Machine-learning estimates, not calculations

1. Ge₄As₂Te₇(0001) deposited on CaMg₂As₂(0001): surrogate r²SCAN+rVV10 work of separation W_sep 0.61 J/m^2
2. Ni₂In₃(101̄0) deposited on Mg₃Sb₂(101̄1): surrogate r²SCAN+rVV10 (remark: this method failed a lab check: work of separation) work of separation W_sep 1.33 J/m^2
3. Fe₃Si(111) deposited on FeCo(110): surrogate r²SCAN+rVV10 work of separation W_sep 4.17 J/m^2
4. BaTe(100) deposited on FeSi(100): surrogate r²SCAN+rVV10 work of separation W_sep 1.04 J/m^2
5. P21/c Co2Al9(101) on Im-3m K(111): surrogate r²SCAN+rVV10 work of separation W_sep 0.94 J/m^2
6. NiSi(001) deposited on FeAl₆(001): surrogate r²SCAN+rVV10 work of separation W_sep 3.19 J/m^2
7. ZrC(100) deposited on LaH₂(111): surrogate r²SCAN+rVV10 work of separation W_sep 1.88 J/m^2
8. Pd₂Ge(112̄1) deposited on K₂Te(111): surrogate r²SCAN+rVV10 (remark: this method failed a lab check: work of separation) work of separation W_sep 0.57 J/m^2
9. PdCoO₂(0001) deposited on V(100): surrogate r²SCAN+rVV10 work of separation W_sep 5.52 J/m^2
10. MnPt(101) deposited on Y₃Ge₄(001): surrogate r²SCAN+rVV10 work of separation W_sep 2.49 J/m^2
11. ZrPtGe(001) deposited on MgF₂(110): surrogate r²SCAN+rVV10 (remark: this method failed a lab check: work of separation) work of separation W_sep 1.03 J/m^2
12. CaAgP(0001) deposited on PtS(100): surrogate r²SCAN+rVV10 work of separation W_sep 1.98 J/m^2